A fitted model's guesses for possibly hypothetical materials (not calculations):

- Cr₃MgHfGe₄ [Cc, no. 9]: ML-r2SCAN, from the Fermi surface mean free-carrier plasma frequency ωpl 1.45 eV